## K$_6$Bi$_3$SbMo$_6$O$_{28}$ in #12
ML-r²SCAN+rVV10, averaged at 300 K results
average hole effective mass: 5.5 m_e

## vuagnatite (CaAlSiO$_4$(OH))
ML-DFT-r2SCAN results
effective mass of holes: 4.6 m_e

## Pm$\bar{3}$m SrTiO$_3$(100) covered by Fm$\bar{3}$m Pd(111)
ML-r²SCAN+rVV10 with HSE06 band edges results
remark: this method failed a lab check
n-type barrier height: 0.72 eV

## YScO$_3$/LaAlO$_3$ heterostructure (substrate: LaScO$_3$(001))
an ML model of a dielectric-dependent hybrid + SOC results
remark: this method failed a lab check
VBM of YScO$_3$ relative to LaAlO$_3$: -0.13 eV

## Fm-3m TiN(100) on P63/mmc MoS2(0001)
ML-r²SCAN+rVV10 with HSE06 band edges results
remark: this method failed a lab check
n-type barrier height: 0.30 eV

## MgInAlS4 in P4122
ML-DFT-r2SCAN results
static k value: 10.8

## Sb2(SO4)3 in P21/c, N on O's site
ML-r²SCAN with HSE06 band edges results
remark: further charges may be stable
(0/+) CTL above the VBM: 0.82 eV

## Ccce AuSn4(010) on P4/mmm K2PtCl4(111)
ML-r²SCAN+rVV10 with HSE06 band edges results
remark: this method failed a lab check
n-type barrier height: 0.88 eV

## B4H8Cl2TiO2 in C2/c
ML-r²SCAN+rVV10 and HSE06 results
ion-clamped dielectric constant: 2.80

## intermetallic La$_{11}$Rh$_4$In$_9$ in #65
ML-DFT-r2SCAN results
ω$_p$: 2.35 eV

## As$_{43}$S$_{32}$Te$_{25}$ glass
ML-r²SCAN with HSE06's shift results
remark: a learned potential made the glass; this method failed a lab check
estimated Tauc optical gap: 1.11 eV

## Ca(111) on MoO2(−101) (tugarinovite structure)
ML-r²SCAN+rVV10 results
remark: this method failed a lab check
ideal work of separation: 2.66 J m-2

## K3H2(BH4) in Cmc21
ML-DFT-HSE06 results
estimated band gap: 4.84 eV

## Ti$_2$VSnO$_5$ (titanium vanadium tin oxide) in #36, (100) face
ML-DFT-r2SCAN results
E$_{vac}$ − E$_F$: 3.75 eV

## Hf2Ga on CdTe(001)
ML-DFT-r2SCAN results
interfacial energy: 0.33 J m-2

## P2$_1$/m PbTi$_3$O$_7$(101) deposited on P$\bar{3}$m1 La$_2$O$_3$(0001)
ML-r²SCAN+rVV10 with HSE06 band edges results
VBM of PbTi$_3$O$_7$ relative to La$_2$O$_3$: 0.24 eV

## Si$_{0.88}$Ta$_{0.12}$O$_{1.738}$N$_{0.215}$ glass
ML-DFT-r2SCAN results
remark: a learned potential made the glass
estimated electronic gap counting tail states: 3.00 eV

## CuHfF6 in P-1
ML-DFT-r2SCAN results
m$_e$*: 23.5 m_e

## ML Bi$_2$Se$_3$/TaC(100)
ML-r²SCAN+rVV10 with HSE06 band edges results
remark: this method failed a lab check
n-type barrier height: -0.89 eV

## Ti(0001) on a ZrO$_2$(001) (baddeleyite structure) substrate
ML-r²SCAN+rVV10 with HSE06 band edges results
n-type barrier height: 0.83 eV

## Ba2HgTe4Se2 in I-4m2
ML-r²SCAN+rVV10 results
estimated band gap: 0.00 eV

## KEuCo$_4$Sb$_4$ (potassium europium cobalt antimonide) in #65, (010) face
ML-RPBE results
ΔE_N (RPBE): 0.95 eV

## Rh(111) on an InTaO$_4$(010) (wolframite type) substrate
ML-r²SCAN+rVV10 with HSE06 band edges results
n-type barrier height: 2.04 eV

## Y3Pd5Si in Imma
ML-DFT-r2SCAN results
E$_{form}$: -0.94 eV per atom

## intermetallic LiAu$_6$InSn$_8$ in #156
ML-DFT-PBEsol results
shear modulus of elasticity: 17.4 GPa

## Zr$_{32}$AlZnN$_{33}$ (zirconium aluminum zinc nitride) in #139
ML-DFT-r2SCAN results
intraband plasma energy at the r2SCAN level: 5.57 eV

## palladium thiophosphate (Pd$_3$P$_2$S$_8$) in #164, C$_{\mathrm{S}}$ defect
ML-DFT-HSE06 results
remark: further charges may be stable
(0/+) CTL above the VBM: 0.72 eV

## film of I4/mmm MoSi$_2$(001) on Pnma GeS(100)
ML-r²SCAN+rVV10 results
remark: this method failed a lab check
ideal work of separation: 0.94 J m-2

## film of Fm$\bar{3}$m ErAs(100) on Fm$\bar{3}$m GeTe(100)
ML-r²SCAN+rVV10 results
remark: this method failed a lab check
ideal work of separation: 0.80 J m-2

## ZrAl$_4$MoO$_9$ (zirconium aluminum molybdenum oxide) in #11
ML-r²SCAN+U results
estimated band gap: 1.85 eV

## Ag$_2$Al$_2$SeS$_3$ in #5, Se$_{\mathrm{Al}}$ defect
ML-DFT-HSE06 results
remark: further charges may be stable
(−/0) CTL above the VBM: 1.37 eV

## In$_{0.1875}$Al$_{0.8125}$As$_{0.6875}$P$_{0.3125}$/Zn$_{0.375}$Mg$_{0.625}$S$_{0.1875}$Se$_{0.8125}$ heterostructure (substrate: GaAs$_{0.8125}$P$_{0.1875}$(110))
ML-HSE06 + SOC results
remark: this method failed a lab check
VBM of In$_{0.1875}$Al$_{0.8125}$As$_{0.6875}$P$_{0.3125}$ relative to Zn$_{0.375}$Mg$_{0.625}$S$_{0.1875}$Se$_{0.8125}$: 1.14 eV